Estimated by a model fitted to DFT

estimated hybrid DFT (HSE06) gives a Fe–N defect pair (Fe$_{\mathrm{i}}$–N$_{\mathrm{i}}$) in wurtzite aluminium nitride (P6$_3$mc, hexagonal) (remark: shallow levels aren't counted) a transition level above valence band (-1/-2) of 4.82 eV.
surrogate hybrid DFT (HSE06) gives a Be–Cu defect pair (Be$_{\mathrm{i}}$–Cu$_{\mathrm{i}}$) in ordered Hf$_{0.5}$Zr$_{0.5}$O$_2$ (Pc, monoclinic) (long-range-ordered alloy) a binding energy (positive if they attract) (Be_i(0) + Cu_i(+1) → Be_i–Cu_i(+1)) of 0.47 eV.